Predictions of a model fitted to DFT for possibly hypothetical materials (not simulated directly):

| Compound | Space group | Case | Method | Result |
|---|---|---|---|---|
| KAuF<sub>6</sub> (potassium hexafluoroaurate) | R-3m, #166 | - | ML-r2SCAN meta-GGA | m*<sub>DOS</sub>,h 7.5 mₑ |
| Mg<sub>7</sub>CaCo<sub>6</sub>F<sub>34</sub> | C2/m, #12 | - | ML-r2SCAN+U shifted to the HSE06 gap | direct contribution to the absorption coefficient at 589 nm 0.0 per μm |
| Cd4Be3Si3O12Te | P-43n | - | ML-r2SCAN meta-GGA | bulk modulus B 121 GPa |
| MgAg6Fe8 | R-3 | - | ML-r2SCAN meta-GGA | 550 nm reflectance 57.6 % |
| Cs<sub>4</sub>K<sub>2</sub>SbP | P-6m2, #187 | - | ML-r2SCAN+rVV10 | estimated lowest direct bandgap including spin-orbit interaction 0.47 eV |
| PtBi<sub>2</sub> (platinum dibismuthide) | P6/mmm, #191 | - | ML-r2SCAN+rVV10 | width of the energy range where the principal components of Re ε differ in sign 0.000 eV |
| Y<sub>4</sub>Pd<sub>2</sub>O | P2<sub>1</sub>/m, #11 | - | ML-r2SCAN meta-GGA | localised surface plasmon Q factor (−ε<sub>1</sub>/ε<sub>2</sub>) for 633 nm light 0.30 |
| MgSc4In15 | P4/mmm | - | ML-r2SCAN meta-GGA | interband imaginary permittivity ε″ at 0.5 eV 95 |
| MgBeSi<sub>2</sub>P<sub>4</sub> | I-4, #82 | - | ML-r2SCAN meta-GGA | elastic stiffness constant C<sub>12</sub> 59 GPa |
| SrNi4Si2 | Cm | - | ML-r2SCAN meta-GGA | transverse sound velocity 2.91 km s⁻¹ |
| Nb<sub>2</sub>SiAgBP<sub>2</sub>O<sub>14</sub> | P4/mmm, #123 | temperature: 300 K | ML-r2SCAN meta-GGA | phonon frequency below which 50% of the heat is carried 127 1/cm |
| MgPt<sub>6</sub>Al<sub>8</sub> | C2/m, #12 | - | ML-r2SCAN meta-GGA | average interband ε₂ between 800 and 2500 nm 28.0 |